Every entry in this file is a machine-learned estimate of what the listed functional would return, not a calculated or measured result. Some random noise has been added.

For Mn on Hf's site next to W on Hf's site in monoclinic HfO2 (P21/c), the binding energy (positive if they attract) (between neutral defects) expected from estimated DFT-HSE06 is 1.8 eV.
If estimated DFT-r2SCAN is used for Ir(111) on ruthenium diboride-type RuB2(110) with B at 0.82 monolayer coverage where the two meet (remark: not checked against measurements), the resulting work of separation after relaxation is 3.1 J/m2.
Within estimated DFT-HSE06, the trap binding energy (last interstitial only, all species neutral, positive if trapped) for a vacancy whose nearest neighbours include four Te in diamond cubic Si (Fd-3m) after capturing an interstitial Li atom comes to 0.4 eV.
The estimated DFT-r2SCAN data give the dopant segregation energy for the Ga_Si substitutional defect where RuO2 meets Si(100) (remark: an idealized interface) as -0.3 eV.
[estimated DFT-r2SCAN] The segregation energy (dopant energy at the best interface site minus that inside the semiconductor) for the Ta_i defect at the junction of PtSi and Ge(111) (remark: an idealized interface) is -2.5 eV.
For the interstitial detachment energy (cost of moving the added interstitial far from the cluster, all species neutral) for the complex formed when Pt at an interstitial site joins a complex of one vacancy and one Ge on adjoining lattice sites in Si-I, the estimated DFT-HSE06 value is about 4.7 eV.
In the case of vanadium at an interstitial site complexed with substitutional Si on the O site in anatase (TiO2), the binding energy Eb (isolated defects minus complex) for neutral pair from neutral constituents from estimated DFT-HSE06 is about 0.7 eV.
In the estimated DFT-HSE06 description of iron in an interstitial position adjacent to cobalt in an interstitial position (Fe$_{i}$–Co$_{i}$) in A-La$_{2}$O$_{3}$, the binding energy (positive if they attract) (between neutral defects) is 1.2 eV.
The short answer is that the estimated DFT-r2SCAN solute segregation energy (energy with the dopant at its preferred interface site less that with it in the semiconductor) for the Cr interstitial at the boundary between SiGe(110) and a film of IrGe (remark: an idealized interface) is -1.96 eV.
